crystal, space group, functional, result
AlCdPSe, R3m, ML-GW (G0W0 from r2SCAN), predicted minimum direct energy gap 2.87 eV
Sr3PdCu, P21/m, ML-r²SCAN, abs(P(EF)) 5.1 %